ML estimates (not simulated directly):

With ML-HSE06+SOC, we obtain for the interface of InxAl1−xP (x = 0.25) with Si1−xGex (x = 0.25), coherently strained to (001)-oriented Si0.5Ge0.5 (remark: this method failed a lab check) a hole barrier from the first layer into the second of -0.78 eV.
Calculations on the interface of In0.375Ga0.625As0.125Sb0.875 with InP1−xSbx (x = 0.5), coherently strained to (001)-oriented GaSb with ML-HSE06+SOC (remark: this method failed a lab check) yield a hole barrier from the first layer into the second of 0.35 eV.
Calculations on the interface of InxAl1−xAs (x = 0.875) with In0.125Al0.8125Ga0.0625As0.4375Sb0.5625, coherently strained to (001)-oriented GaSb with ML-HSE06+SOC (remark: this method failed a lab check) yield a hole barrier from the first layer into the second of -0.13 eV.
Calculations on the interface of Zn0.1875Mg0.8125S0.5625Se0.4375 with Si1−xGex (x = 0.8125), coherently strained to (110)-oriented Ge with ML-HSE06+SOC (remark: this method failed a lab check) yield a hole barrier from the first layer into the second of -2.35 eV.
Calculations on the interface of Ge with AlxGa1−xAs (x = 0.25), coherently strained to (110)-oriented AlAs0.375P0.625 with ML-HSE06+SOC (remark: this method failed a lab check) yield a hole barrier from the first layer into the second of 0.80 eV.
Calculations on the interface of InAs1−xSbx (x = 0.125) with InxAl1−xAs (x = 0.5), coherently strained to (001)-oriented GaSb with ML-HSE06+SOC (remark: this method failed a lab check) yield a hole barrier from the first layer into the second of 0.24 eV.
With ML-HSE06+SOC, we obtain for the interface of GaAs1−xSbx (x = 0.8125) with Si1−xGex (x = 0.34375), coherently strained to (110)-oriented GaAs (remark: this method failed a lab check) a hole barrier from the first layer into the second of 0.83 eV.
Calculations on Zn0.875Mg0.125S0.25Te0.75/In0.125Al0.875As0.125Sb0.875 on InP(001) with ML-HSE06+SOC (remark: this method failed a lab check) yield a hole barrier from the first layer into the second of -0.77 eV.
Calculations on the interface of GaAs1−xPx (x = 0.8125) with GaAs, coherently strained to (110)-oriented GaAs with ML-HSE06+SOC (remark: this method failed a lab check) yield a hole barrier from the first layer into the second of -0.25 eV.
Calculations on the interface of GaP with Al0.0625Ga0.9375P0.9375Sb0.0625, coherently strained to (001)-oriented In0.3125Al0.6875P with ML-HSE06+SOC (remark: this method failed a lab check) yield a hole barrier from the first layer into the second of -0.10 eV.
Calculations on the interface of ZnS1−xTex (x = 0.3125) with GaAs, coherently strained to (001)-oriented AlAs0.75P0.25 with ML-HSE06+SOC (remark: this method failed a lab check) yield a hole barrier from the first layer into the second of -0.57 eV.
Calculations on the interface of ZnxCd1−xSe (x = 0.1875) with InxAl1−xAs (x = 0.0625), coherently strained to (001)-oriented ZnTe with ML-HSE06+SOC (remark: this method failed a lab check) yield a hole barrier from the first layer into the second of -0.64 eV.
With ML-HSE06+SOC, we obtain for the interface of InAs1−xSbx (x = 0.125) with GaSb, coherently strained to (001)-oriented Al0.75Ga0.25Sb (remark: this method failed a lab check) a hole barrier from the first layer into the second of -0.44 eV.
Calculations on In0.125Al0.875N/Al0.25Ga0.75N on AlN(0001) with ML-HSE06+SOC (remark: this method failed a lab check) yield a hole barrier from the first layer into the second of -0.30 eV.
Calculations on the interface of GaAs1−xPx (x = 0.0625) with InxAl1−xAs (x = 0.25), coherently strained to (001)-oriented GaAs with ML-HSE06+SOC (remark: this method failed a lab check) yield a hole barrier from the first layer into the second of 0.30 eV.
Calculations on the interface of InxGa1−xAs (x = 0.5625) with InAs1−xPx (x = 0.5625), coherently strained to (001)-oriented GaAs with ML-HSE06+SOC (remark: this method failed a lab check) yield a hole barrier from the first layer into the second of 0.18 eV.
Calculations on the interface of AlxIn1−xN (x = 0.25) with InxAl1−xN (x = 0.25), coherently strained to (10−10)-oriented ZnO with ML-HSE06+SOC (remark: this method failed a lab check) yield a hole barrier from the first layer into the second of 0.53 eV.
Calculations on the interface of In0.3125Al0.6875As0.875Sb0.125 with AlxGa1−xAs (x = 0.4375), coherently strained to (001)-oriented GaAs with ML-HSE06+SOC (remark: this method failed a lab check) yield a hole barrier from the first layer into the second of 0.26 eV.
Calculations on the interface of GaN with InxGa1−xN (x = 0.3125), coherently strained to (0001)-oriented GaN with ML-HSE06+SOC (remark: this method failed a lab check) yield a hole barrier from the first layer into the second of -0.36 eV.
With ML-HSE06+SOC, we obtain for the interface of ZnxCd1−xSe (x = 0.1875) with CdxMg1−xTe (x = 0.625), coherently strained to (001)-oriented InP (remark: this method failed a lab check) a hole barrier from the first layer into the second of -0.87 eV.
With ML-HSE06+SOC, we obtain for the interface of GaAs with In0.5Al0.1875Ga0.3125As, coherently strained to (001)-oriented InP (remark: this method failed a lab check) a hole barrier from the first layer into the second of 0.27 eV.
Calculations on Ge/Hg0.4375Cd0.125Mg0.4375S0.75Se0.25 on GaAs0.375Sb0.625(001) with ML-HSE06+SOC (remark: this method failed a lab check) yield a hole barrier from the first layer into the second of 1.73 eV.
With ML-HSE06+SOC, we obtain for In0.1875Ga0.8125Sb/In0.3125Al0.1875Ga0.5As on InP(001) (remark: this method failed a lab check) a hole barrier from the first layer into the second of 0.96 eV.
With ML-HSE06+SOC, we obtain for the interface of InxGa1−xAs (x = 0.9375) with InAs1−xPx (x = 0.6875), coherently strained to (110)-oriented InAs (remark: this method failed a lab check) a hole barrier from the first layer into the second of 0.19 eV.
Calculations on the interface of MgSe1−xTex (x = 0.25) with Hg0.375Mg0.625S0.5625Se0.4375, coherently strained to (001)-oriented InP with ML-HSE06+SOC (remark: this method failed a lab check) yield a hole barrier from the first layer into the second of 0.33 eV.
Calculations on the interface of In0.3125Ga0.6875As0.875P0.125 with InAs1−xPx (x = 0.625), coherently strained to (001)-oriented GaAs with ML-HSE06+SOC (remark: this method failed a lab check) yield a hole barrier from the first layer into the second of 0.08 eV.
With ML-HSE06+SOC, we obtain for the interface of InAs1−xSbx (x = 0.25) with Al0.625Ga0.375As0.1875Sb0.8125, coherently strained to (001)-oriented InP (remark: this method failed a lab check) a hole barrier from the first layer into the second of 0.03 eV.
With ML-HSE06+SOC, we obtain for Al0.8125Ga0.1875As/ZnS0.5Se0.5 on InP(001) (remark: this method failed a lab check) a hole barrier from the first layer into the second of 0.62 eV.
With ML-HSE06+SOC, we obtain for the interface of InxGa1−xAs (x = 0.625) with ZnTe, coherently strained to (001)-oriented CdS0.5Te0.5 (remark: this method failed a lab check) a hole barrier from the first layer into the second of 0.22 eV.
With ML-HSE06+SOC, we obtain for the interface of AlAs1−xPx (x = 0.125) with GaAs, coherently strained to (001)-oriented InAs0.5Sb0.5 (remark: this method failed a lab check) a hole barrier from the first layer into the second of -0.50 eV.
With ML-HSE06+SOC, we obtain for the interface of In0.5Ga0.5P0.9375Sb0.0625 with GaAs, coherently strained to (110)-oriented GaAs (remark: this method failed a lab check) a hole barrier from the first layer into the second of -0.22 eV.
With ML-HSE06+SOC, we obtain for the interface of GaAs1−xSbx (x = 0.625) with In0.75Al0.25As0.75Sb0.25, coherently strained to (001)-oriented GaSb (remark: this method failed a lab check) a hole barrier from the first layer into the second of 0.40 eV.